Calculated results with some random noise added

Q: What does approximate HSE06 give for substitutional Ge on the Al site immediately neighbouring one C atom in place of a host N atom in wurtzite AlN?
A: The energy released by the reaction C_N(0) + Ge_Al(+1) → C_N–Ge_Al(+1) is 0.68 eV.

Task: estimate the approximate HSE06 result for an empty Ga lattice site immediately neighbouring a single Si atom replacing Ga in wurtzite GaN.
Answer: binding energy of the pair in charge state -1 0.97 eV